A fitted model's guesses (not first-principles results).

Calculations on Sr_i diffusion in SrCr3CuIr [P4/mmm] (path: the easiest) with ML-r2SCAN on a learned potential's paths yield a migration barrier of 0.51 eV.
Calculations on the pyrochlore La2Sn2O7(100)/monoclinic InTaO4(110) heterointerface, fit 2 with ML-r2SCAN+rVV10 with HSE06 band edges yield a valence band offset (La2Sn2O7 relative to InTaO4) of 0.52 eV.
With ML-r2SCAN+rVV10, we obtain for Ba6Bi2AsN [P21/c] a formation enthalpy of -1.14 eV per atom.
With ML-r²SCAN, we obtain for NaSr6Ni4O15 [R32] a bulk modulus K of 112 GPa.
Calculations on LaGaO3/CaHfO3 on LSAT(001) with an ML model of a dielectric-dependent hybrid + SOC (remark: this method failed a lab check) yield a valence band offset (LaGaO3 relative to CaHfO3) of 0.25 eV.
With ML-r2SCAN+rVV10 with HSE06 band edges, we obtain for the Tl(10-10)/single-layer MoSi2N4 contact (remark: this method failed a lab check) a barrier height Φ_Bn of 0.08 eV.
Calculations on TaMn2S2 in bilayer form with ML-r2SCAN+rVV10 (remark: this method failed a lab check) yield an energy per unit area required to separate the layers of 0.385 J/m².
With ML-HSE, we obtain for CsCuTeS3 [P213] an estimated band gap E_g of 2.84 eV.
With ML-r2SCAN+rVV10, we obtain for the tetragonal BaHI(001)/monoclinic Al2O3(100) interface (remark: this method failed a lab check) a work per unit area to separate the interface into two free surfaces of 0.23 J/m².
Calculations on the junction between InGaSb (In content 50%) and Hg0.1875Zn0.8125Se0.25Te0.75 on In0.5Al0.5Sb(001) with ML-HSE06 + SOC (remark: this method failed a lab check) yield a valence band offset (In0.5Ga0.5Sb relative to Hg0.1875Zn0.8125Se0.25Te0.75) of 0.47 eV.
With ML-r2SCAN+rVV10 with HSE06 band edges, we obtain for the X1-La2SiO5(100)/cubic Si(111) heterointerface, fit 3 a valence band offset (La2SiO5 relative to Si) of -3.15 eV.
With ML-r²SCAN, we obtain for BaMgCeSbO6 [P-1] a m_e* of 1.91 m_e.
With ML-r2SCAN+rVV10, we obtain for PbF4 in bilayer form (remark: this method failed a lab check) an energy per unit area required to separate the layers of 0.437 J/m².
Calculations on Na2MnAlTe5S [R-3m] with ML-r2SCAN+rVV10 yield a bulk modulus K of 32.8 GPa.
Calculations on the (102) surface of Sr2Au3Al4Sn [P-4m2] with an ML model of the study of adsorption in HSE06+D4 (starting from r2SCAN's structures) yield an E_ads of CH3 (HSE06+D4) of 0.17 eV.
With ML-r2SCAN+rVV10 with HSE06 band edges, we obtain for the β-PbF2(111)/orthorhombic Ag3PS4(100) heterointerface a valence band offset (PbF2 relative to Ag3PS4) of -1.71 eV.
Calculations on MgSiAsP [Cc] (300 K) with ML-r²SCAN yield a monoisotopic lattice thermal conductivity of 18.0 W/m·K.
Calculations on an Y0.6B0.4O1.5/InGaAs2 stack with ML-r2SCAN with hybrid band edges (remark: a learned potential made the glass; this method failed a lab check) yield a conduction band offset (Y0.6B0.4O1.5 relative to InGaAs2) of 3.35 eV.
With ML-r2SCAN+U, we obtain for the (103) surface of WO3 [I41md] a γ_surf of 0.66 J/m².
Calculations on non-crystalline 48.1La2O3–51.9SrO (mol%) with ML-r²SCAN (remark: a learned potential made the glass) yield a static dielectric constant ε_0 of 21.0.
Calculations on non-crystalline Ge15P17Si7Te61 with ML-r2SCAN with HSE06's shift (remark: a learned potential made the glass; this method failed a lab check) yield an estimated Tauc gap of 0.61 eV.
With ML-r²SCAN, we obtain for TaMgAl2 [Pmm2] an estimated band gap E_g of 0.00 eV.
Calculations on Sr2NdCu2TaO8(116) [I4/mcm] (from the bulk band edges) with ML-r²SCAN (remark: 4f levels left out) yield an ionization energy of 5.37 eV.
With ML-r2SCAN+rVV10, we obtain for bilayer WO3 (remark: this method failed a lab check) an energy per unit area required to separate the layers of 0.423 J/m².
Calculations on Br on S's site in SrHfS3 [Pnma] with an ML model of the study of a defect (r2SCAN+rVV10, against HSE06's band edges) (remark: further charges may be stable) yield a defect formation energy for a midgap Fermi level, minimized over the allowed atomic chemical potentials of -0.38 eV.
With ML-r2SCAN+rVV10, we obtain for Re2Te7 [P212121] an effective mass of holes of 1.77 m_e.
With ML-r²SCAN, we obtain for Ac2O2(SeO4) [I41/acd] an effective mass of holes of 2.45 m_e.
Calculations on the V_N defect in N [P-1] with ML-r²SCAN (remark: further charges may be stable) yield a transition level ε(0/-1) measured from the VBM of 4.51 eV.
With ML-r²SCAN, we obtain for Ca3Co7B2 [R-3m] an intrinsic resistivity at 300 K of 49 micro-ohm cm.
Calculations on Y4Sc10Cr2O15 [C2] with ML-r²SCAN yield a bulk modulus K of 151 GPa.
With ML-r²SCAN, we obtain for RhIr2In(110) [P4/mmm] a work function of 4.68 eV.
With ML-r2SCAN and r2SCAN+rVV10, we obtain for NaLa5Se8 [I-4] an ion-clamped dielectric constant of 7.82.